Na₃BiO₃ in I4̄3m | ML-r²SCAN | mean electron mass 2.8 m_e
ScMn₂Ni₃(110) surface in Cmmm | ML-RPBE | adsorption energy of O by RPBE -1.70 eV